Machine-learning estimates, not calculations

Formula & Symmetry & System & Theory & Remark & Result \\
\hline
3C-SiC & F-43m & 1NN complex of the Ni interstitial with the Re_C substitutional defect & ML-HSE06 & shallow levels aren't counted & transition level above valence band (+3/+2) 0.89 eV \\
m-HfO2 & - & extra, interstitial Li atom paired with interstitial Mn & ML-predicted HSE06 & - & stabilization energy of the pair in Li_i(+1) + Mn_i(+2) → Li_i–Mn_i(+3) -0.29 eV \\